Compound  Symmetry  Functional  Incompressibility [GPa]
BGeTa$_{4}$  #125  ML-r²SCAN  236
AsCdInTe  #31  ML-r²SCAN  47